Rough figures, taken from calculations and perturbed at random.

Property: conduction band lineup (Si0.25Ge0.75 measured from Ge); system: a germanium/SiGe (Ge fraction 0.75) heterostructure, strained to Si0.125Ge0.875 (001); approximate HSE06+SOC value: about -0.2 eV.
Evaluating the conduction band lineup (GaAs measured from Al0.375Ga0.625As) for an AlGaAs (Al fraction 0.375)/gallium arsenide heterostructure, strained to GaAs (001) with approximate HSE06+SOC gives -0.3 eV.
For a system consisting of an InAlN (In fraction 0.125)/AlGaN (Al fraction 0.0625) heterostructure, strained to GaN (0001), the approximate HSE06+SOC conduction band lineup (Al0.0625Ga0.9375N measured from In0.125Al0.875N) is about -0.46 eV.
This section concerns a SrZr0.75Sn0.25O3/lanthanum scandate heterostructure, strained to KNbO3 (001) (remark: this method failed a lab check: barrier for electrons), whose conduction band lineup (LaScO3 measured from SrZr0.75Sn0.25O3) in approximate dielectric-dependent hybrid+SOC is about 0.51 eV.
The approximate dielectric-dependent hybrid+SOC result for the conduction band lineup (SrZr0.25Sn0.75O3 measured from BiScO3) of a bismuth scandate/SrZr0.25Sn0.75O3 heterostructure, strained to SrZr0.25Sn0.75O3 (001) (remark: this method failed a lab check: barrier for electrons) is 0.4 eV.
The conduction band lineup (AlAs0.4375P0.5625 measured from Al0.8125Ga0.1875As) obtained with approximate HSE06+SOC for Al0.8125Ga0.1875As/AlAs0.4375P0.5625 on GaAs(110) is -0.13 eV.
If you need the conduction band lineup (In0.375Al0.625P measured from Hg0.5Zn0.5S) for a HgZnS (Hg fraction 0.5)/InAlP (In fraction 0.375) heterostructure, strained to GaAs (110) (remark: this method failed a lab check: barrier for electrons), approximate HSE06+SOC gives about 0.80 eV.
In this work, the conduction band lineup (Hg0.5625Zn0.4375S0.6875Te0.3125 measured from ZnSe0.5625Te0.4375) for a ZnSeTe (Te fraction 0.4375)/Hg0.5625Zn0.4375S0.6875Te0.3125 heterostructure, strained to InP (110) at the approximate HSE06+SOC level is about -0.89 eV.
This section concerns a Hg0.0625Zn0.9375S0.6875Te0.3125/magnesium sulfide heterostructure, strained to GaAs (001), whose conduction band lineup (MgS measured from Hg0.0625Zn0.9375S0.6875Te0.3125) in approximate HSE06+SOC is about 0.85 eV.
The approximate HSE06+SOC data give the conduction band lineup (AlP0.625Sb0.375 measured from Ge) for Ge/AlP0.625Sb0.375 on Ge(110) (remark: this method failed a lab check: barrier for electrons) as -0.42 eV.
The approximate HSE06+SOC conduction band lineup (Hg0.125Mg0.875Te measured from Hg0.5Mg0.5Te) for a HgMgTe (Hg fraction 0.5)/HgMgTe (Hg fraction 0.125) heterostructure, strained to CdTe (001) is 1.0 eV.
The approximate HSE06+SOC number for the conduction band lineup (In0.375Ga0.625As measured from InAs0.3125P0.6875) of an InAsP (P fraction 0.6875)/InGaAs (In fraction 0.375) heterostructure, strained to InAs0.3125P0.6875 (001) is -0.01 eV.
The value we adopt for the approximate HSE06+SOC conduction band lineup (In0.6875Ga0.3125As0.8125P0.1875 measured from In0.5Al0.5As0.875P0.125) of an In0.5Al0.5As0.875P0.125/In0.6875Ga0.3125As0.8125P0.1875 heterostructure, strained to InP (001) is -0.6 eV.
In the case of In0.5Al0.5As0.5Sb0.5/GaSb on GaSb(001), the conduction band lineup (GaSb measured from In0.5Al0.5As0.5Sb0.5) from approximate HSE06+SOC is 0.08 eV.
For the conduction band lineup (Al0.9375Ga0.0625Sb measured from In0.625Ga0.375As0.6875Sb0.3125) for In0.625Ga0.375As0.6875Sb0.3125/Al0.9375Ga0.0625Sb on InAs(001), the approximate HSE06+SOC value is about 1.1 eV.
The approximate dielectric-dependent hybrid+SOC number for the conduction band lineup (SrSnO3 measured from Ba0.5Sr0.5HfO3) of a Ba0.5Sr0.5HfO3/strontium stannate heterostructure, strained to Ba0.5Sr0.5HfO3 (001) (remark: this method failed a lab check: barrier for electrons) is about -2.2 eV.
For reference, the approximate HSE06+SOC conduction band lineup (GaAs0.125Sb0.875 measured from InAs) for an indium arsenide/GaAsSb (Sb fraction 0.875) heterostructure, strained to InAs (001) is 1.0 eV.
